Predictions of a model fitted to DFT for real and hypothetical materials (not simulated directly).

We ran ML-HSE06 with spin–orbit coupling on the interface of InGaAs (In content 81.25%) with AlAsSb (Sb content 93.75%) on GaSb(001) (remark: this method failed a lab check) and found that its VBM of In0.8125Ga0.1875As relative to AlAs0.0625Sb0.9375 is -0.1 eV.
We ran ML-r2SCAN with HSE06 band edges on CrB on InP(001) (remark: this method failed a lab check) and found that its Schottky barrier to the conduction band is 0.3 eV.
When Al on the La site in orthorhombic Ba2LaAlTe5 (Cmc21) (under the most favorable growth conditions for the defect) is calculated with ML-r2SCAN+rVV10 with HSE06 band edges (remark: further charges may be stable), the defect formation energy E^f for a mid-gap Fermi level is 1.0 eV.
We ran ML-r2SCAN and r2SCAN+rVV10 on monoclinic InAg3Ge3As2S12 (P21) and found that its ε(0) is 11.
We ran ML-DFT-r2SCAN on orthorhombic Sr3ZrO5 (Pmc21) and found that its r2SCAN high-frequency relative permittivity is 3.7.
When the cubic SrF2(110)/tetragonal ZnGa2Se4(001) interface is calculated with ML-r2SCAN+rVV10 (remark: this method failed a lab check), the ideal work of separation (W_sep) is 0.7 J/m2.
We ran ML-r2SCAN+U on MgNiCeO(PO4)2 (Pnma) and found that its CBM effective mass is 30 m₀.
When Fd-3m Y2Ti2O7(100) on P42/nmc ZrO2(001) is calculated with ML-r2SCAN+rVV10 (remark: this method failed a lab check), the ideal work of separation (W_sep) is 1.8 J/m2.
We ran ML-DFT-r2SCAN on a largely disordered Mg3Ti electrode on a-HfO2, with 4.5 O/nm² at the interface (remark: a learned potential made the glass; this method failed a lab check) and found that its gate electrode EWF is 3.4 eV.
When the O self-interstitial in rhombohedral tricalcium tungstate (R-3) is calculated with ML-DFT-HSE06 (remark: further charges may be stable), the donor level (0/+) above Ev is 1.5 eV.
When an Ag3Y electrode on a-SiO2 is calculated with ML-DFT-r2SCAN (remark: a learned potential made the glass), the unrelaxed Wad is 1.2 J/m2.
When hexagonal CuGe2O4 (P-6c2) is calculated with ML-DFT-r2SCAN, the lattice contribution to the thermal conductivity at room temperature (directional average, single isotope per element, r2SCAN + BTE) is 4 W m⁻¹ K⁻¹.
We ran ML-r2SCAN+rVV10 on a-As5S28Si67 (remark: a learned potential made the glass) and found that its E is 59 GPa.
When the tetragonal Sn(110)/monoclinic Sc2Si2O7(110) interface is calculated with ML-r2SCAN+rVV10 with HSE06 band edges (remark: this method failed a lab check), the Schottky barrier to the conduction band is 2.0 eV.
When Sc2PdC6 (R-3m) is calculated with ML-DFT-HSE06 (remark: without LO-TO splitting), the maximum zone-center phonon frequency (no LO-TO splitting) is 1930 cm-1.
We ran ML-DFT-r2SCAN on triclinic NaYGeC2N6 (P-1) (remark: without LO-TO splitting) and found that its maximum zone-center phonon frequency (no LO-TO splitting) is 2104 cm-1.
We ran ML-DFT-r2SCAN on tetragonal RhMoPt2 (P4/mmm) and found that its plasma energy ħω_p is 6.2 eV.
When rhombohedral MnSi2Se4 (R-3m) is calculated with ML-DFT-HSE06, the estimated bandgap is 0.7 eV.
When amorphous Bi60Nb28Ta12 oxide is calculated with ML-r2SCAN+rVV10 (remark: a learned potential made the glass), the volumetric mass density is 7.4 g/cm³.
We ran ML-DFT-r2SCAN on tetragonal Ta6RuZn (P4/mmm) and found that its modulus of rigidity (G) is 81 GPa.
We ran ML-HSE06 with spin–orbit coupling on the interface of InGaAs (In content 37.5%) with AlGaAs (Al content 68.75%) on In0.375Ga0.625As(001) (remark: this method failed a lab check) and found that its CBM of Al0.6875Ga0.3125As relative to In0.375Ga0.625As is 0.7 eV.
We ran ML-DFT-HSE06 on triclinic C9H12N4O (P-1) and found that its optical dielectric constant is 2.8.
We ran ML-r2SCAN+rVV10 on orthorhombic RbTlBr4 (Pnna) and found that its modulus of rigidity (G) is 4.9 GPa.
We ran ML-DFT-r2SCAN on the (112) face of monoclinic GaVO2 (C2/m) and found that its surface energy γ is 0.9 J/m2.